Formula	Symmetry	Case	Method	Remark	Result
Mo3P on 3C-SiC(110)	-	-	ML-r2SCAN	-	interfacial energy 2.30 J/m2
monoclinic Sr3Pt	C2/m	-	ML-r2SCAN	-	room-temperature resistivity 26.3 μΩ cm
cubic barium aluminum tantalate	Fm-3m	-	ML-PBE0	-	high-frequency relative permittivity 4.07
triclinic Cs3K3Mn3SiAs6Se17	P-1	-	ML-r2SCAN+rVV10	-	m_e* 2.03 mₑ
orthorhombic Ti5Rh4 (101) surface	Pnma	-	ML-r2SCAN	-	workfunction 3.88 eV
orthorhombic ordered LiCa0.5Sr0.5Sb	Pmc21	-	ML-HSE06	-	predicted band gap E_g 1.08 eV
Ti3C2Cl2–ML HfS2 interface	-	-	ML-r2SCAN+rVV10 with HSE06 band edges	this method failed a lab check	Schottky barrier to the conduction band 0.24 eV
SrGa2	P6/mmm	(0001) surface	ML-r2SCAN	-	surface energy γ 1.10 J/m2
cubic In4GeS4	Pa-3	substitutional aluminum on the germanium site	an ML model of the study of a defect (r2SCAN, against HSE06's band edges)	further charges may be stable	ΔH_f of the defect at E_F = E_VBM + E_g/2 in its most favorable growth limit 1.18 eV
silver containing dissolved yttrium at 550 kelvin	-	-	ML-r2SCAN	-	GB segregation free energy -0.42 eV
Ba14P3Ir2Pt5	C2/m	-	ML-r2SCAN	-	predicted band gap E_g 0.00 eV
ScRe2/BP(110) stack	-	-	ML-r2SCAN	-	interfacial energy 0.87 J/m2
MoPt2Si3/AlGaN2(10-10) stack	-	-	ML-r2SCAN with HSE06 band edges	this method failed a lab check	Schottky barrier to the conduction band 1.54 eV
rhombohedral ZrSn(BO3)2	R-3	-	ML-r2SCAN+rVV10	-	predicted band gap E_g 3.70 eV
orthorhombic AuSi	Pmmn	-	ML-r2SCAN	-	plasma frequency 2.65 eV
junction between In0.4375Ga0.5625As and Al0.625Ga0.375As0.8125Sb0.1875, strained to AlP0.75Sb0.25 (001)	-	-	ML-HSE06 with spin–orbit coupling	this method failed a lab check	valence band offset (In0.4375Ga0.5625As relative to Al0.625Ga0.375As0.8125Sb0.1875) 0.16 eV
orthorhombic dicesium manganese tetrachloride (100) surface	Pnma	from the bulk band edges	ML-HSE06	-	ionization potential (IP) 6.47 eV
amorphous As42Ge19Sb8Si17Se14	-	-	an ML model of a learned potential	-	ρ 4.50 g/cc
Cs2TePbO	P21	-	ML-r2SCAN	-	effective mass of holes 1.87 mₑ
KAs2Se3	Cmcm	-	ML-r2SCAN and HSE06	-	high-frequency relative permittivity 6.77
hexagonal Ti16Ga7N8Br	P-6m2	-	ML-r2SCAN	-	modulus of elasticity in shear 104 GPa
ScGe/AlN(10-10) stack	-	-	ML-r2SCAN	-	interfacial energy 1.62 J/m2
tetragonal europium hydride chloride	P4/nmm	at a temperature of 300 K	ML-r2SCAN	-	lattice contribution to thermal conductivity in the isotopically pure limit 3.6 W m-1 K-1
trigonal Mg2SiTeS2	P3112	-	ML-r2SCAN+rVV10	-	bulk elastic modulus 55 GPa
junction between In0.0625Al0.5Ga0.4375As and Al0.9375Ga0.0625As, strained to GaAs0.3125Sb0.6875 (001)	-	-	ML-HSE06 with spin–orbit coupling	this method failed a lab check	conduction band offset (Al0.9375Ga0.0625As relative to In0.0625Al0.5Ga0.4375As) 0.01 eV
Mg5OS4	I-4	-	ML-r2SCAN	-	optical dielectric constant calculated with r2SCAN 3.71
Pt(111) coating on calcium hexaboride-structured LaB6(111)	-	-	ML-r2SCAN+rVV10	this method failed a lab check	reversible work per unit area to separate the interface into two free surfaces 3.13 J/m2
Ni(111) coating on rock salt-structured MgO(001)	-	-	ML-r2SCAN+rVV10 with HSE06 band edges	-	Schottky barrier to the conduction band 3.54 eV
ZrGa on CdS(000-1)	-	-	ML-r2SCAN	-	interfacial energy -0.96 J/m2
Mo3Ge on Ge(001)	-	-	ML-r2SCAN	-	interfacial energy 1.44 J/m2
ScLaZnOx glass (Sc:La:Zn = 61:21:18)	-	-	ML-r2SCAN+rVV10	a learned potential made the glass	elastic modulus 113 GPa
aluminum hafnium silicon oxide glass (Hf/(Al+Hf+Si) = 0.14, Si/(Al+Hf+Si) = 0.1)	-	-	ML-r2SCAN	a learned potential made the glass	static dielectric constant 9.4